Formula & Space group & Method & Estimated band gap E$_{g}$ [eV] \\
\hline
Sn$_{24}$H$_{30}$N$_{8}$O$_{6}$S$_{2}$ & P$\bar{1}$ & ML-HSE06 hybrid DFT & 1.57 \\
Bi8Ge6O23 & Pbam & ML-HSEsol & 3.35 \\
Si4Rh7Ir & P-1 & ML-HSE06 hybrid DFT & 0.00 \\
Rb$_{3}$TlGa$_{2}$Te$_{4}$Se$_{2}$ & C2 & ML-HSE06 hybrid DFT & 1.78 \\
Y3Zn3FeHg3O14 & P3m1 & ML-HSE06 hybrid DFT & 1.00 \\
ThTeO$_{5}$ & C2/c & ML-G0W0 with spin-orbit coupling & 4.64 \\
C$_{2}$H$_{10}$O$_{3}$S & P2$_{1}$/c & ML-HSE06 hybrid DFT & 6.48 \\
CsBeAsSiTe$_{2}$ & P222$_{1}$ & ML-HSE06+D3 & 1.77 \\
P$_{2}$S$_{3}$ & P2$_{1}$/m & ML-HSE06+D3 & 2.84 \\
Li$_{3}$Y$_{3}$W$_{2}$O$_{12}$ & Ia$\bar{3}$d & ML-HSE06 hybrid DFT & 4.81 \\
SrInAlSe$_{4}$ & P4/nbm & ML-HSE06 hybrid DFT & 2.72 \\
YLaO$_{3}$ & Imma & ML-HSE06 hybrid DFT & 5.42 \\
La$_{2}$IrCoSb$_{2}$ & P$\bar{6}$m2 & ML-HSE06 hybrid DFT & 0.00 \\
Zn$_{4}$InPTe$_{4}$ & Imm2 & ML-HSE06 hybrid DFT & 1.89 \\
Sr$_{11}$InFe$_{6}$Mo$_{6}$O$_{36}$ & P1 & ML-HSE06 hybrid DFT & 0.77 \\
NaHf$_{2}$N$_{3}$ & P$\bar{3}$m1 & ML-DD-RSH-CAM with spin-orbit coupling & 3.08 \\